## amorphous tin germanium tantalum gallium oxide (Sn0.41Ge0.32Ta0.15Ga0.12O2.015)
ML-r2SCAN meta-GGA results
remark: a learned potential made the glass
low-frequency dielectric constant: 12.2